Machine-learning estimates, not calculations

compound & symmetry & system & theory & remark & transition level above valence band (+1/-1) [eV] \\
\hline
wurtzite aluminum nitride & P6$_{3}$mc & Sc$_\text{Al}$–Sn$_\text{Al}$ center & surrogate HSE06 & shallow levels aren't counted & 4.36 \\